At the ML-r2SCAN level, Na₁₀Be₅Sn₂Ge₃Se₂₀ [P2/m, no. 10] (at 300 K) shows a lattice thermal conductivity κ_l in the absence of isotopic disorder of 0.6 W m-1 K-1.